monoclinic FrSbS₂ in C2/c, (111) surface plane | ML-r²SCAN+rVV10 | specific surface energy: 0.24 J/m2
tetragonal IrSn₂ in P4/mmm, (001) surface plane | ML-r2SCAN meta-GGA | specific surface energy: 0.90 J/m2
orthorhombic YPtGa in Pnma, (210) surface plane | ML-r2SCAN meta-GGA | specific surface energy: 1.29 J/m2
monoclinic Li₂PaS₃ in C2/m, (201) surface plane | ML-r2SCAN meta-GGA | specific surface energy: 0.48 J/m2